Estimates for ideal, clean interfaces

Formula, Theory, Remark, Interface separation energy [J m⁻²]
I4/mmm MoSi2(110) on Pbcn Mo2C(010), estimated r²SCAN+rVV10, -, 4.42
SiTe2(0001)/ScPt(110) junction, estimated r²SCAN+rVV10, -, 1.8
Pm-3m MgPd(100) on I-42d CuAlTe2(001), estimated r²SCAN+rVV10, this method failed a lab check: work of separation, 1.91
Hf3AlN(010)/SrPd2(110) junction, estimated r²SCAN+rVV10, -, 3.83